Properties predicted by machine learning for known or invented materials (not simulated directly).

triclinic BaY₂Ga₂SeS₅ in P1̄, #2, antisite S on the Y sublattice; ML-DD-RSH-CAM (remark: further charges may be stable); (+/0) defect level below the bottom of the conduction band: 2.06 eV
tetragonal ScMn₂Pd₉ intermetallic in P4/mmm, #123; ML-r²SCAN; transport spin polarization Pt: 12 %
monoclinic La₈Ga₁₂Pt₅Rh₃ intermetallic in P2/m, #10; ML-r²SCAN; resistivity scaling figure of merit ρλ for the best axis: 15.4 ×10⁻¹⁶ Ω m²
Li3Zn2F7 in R3; ML-r²SCAN; compressional wave velocity: 5.15 km s⁻¹
MgZnPF in P4/nmm, at 300 K; ML-r²SCAN; κ_lat: 3.8 W m-1 K-1
FeCo2Sb6 in P21212; ML-r²SCAN; 44 component of the elastic stiffness tensor in Voigt notation: 64.3 GPa
monoclinic Co₃Ge₂N₂ in P2₁/m, #11; ML-r2SCAN+rVV10; highest phonon frequency ω_max: 759 cm^-1
trigonal cobalt titanium telluride (CoTiTe₄) in P3m1, #156; ML-r2SCAN+rVV10; compressional wave velocity: 2.89 km s⁻¹
monoclinic KBiSiSe₄ in C2/c, #15, at 300 K; ML-r2SCAN+rVV10; percentage of κ_lat carried by phonon coherences: 27.4
MgSc₂S₄(110)/La₂Hf₂O₇(110); ML-r2SCAN+rVV10 with HSE06 band edges; CBO (film − the substrate): -2.05 eV
amorphous aluminum strontium silicon oxynitride (Al₀.₇₈Sr₀.₁₂Si₀.₁O₀.₆₆₉N₀.₅₄₇); ML-r2SCAN with HSE06's shift (remark: a learned potential made the glass; this method failed a lab check); n at 633 nm: 1.862
rhombohedral titanium gold carbide (Ti₂Au₂C) in R3̄m, #166; ML-r²SCAN; reflectance at 650 nm: 54.5 %
orthorhombic La₃Ca₅ intermetallic in Cmmm, #65; ML-r²SCAN; interconnect figure of merit ρλ: 39.8 ×10⁻¹⁶ Ω m²
monoclinic CdSbO₂F in P2₁/m, #11; ML-r2SCAN+rVV10 and r2SCAN; centre of the most intense infrared absorption band: 430 cm^-1
trigonal Ca₃Au₄Mg₂Ga₂ intermetallic in P3̄m1, #164; ML-r²SCAN; 44 component of the elastic stiffness tensor in Voigt notation: 19.8 GPa
trigonal barium copper tin sulfide (BaCu₂SnS₄) in P3₁21, #152, N substitutional on Sn; ML-HSE (remark: further charges may be stable); (+/0) defect level below the bottom of the conduction band: 1.00 eV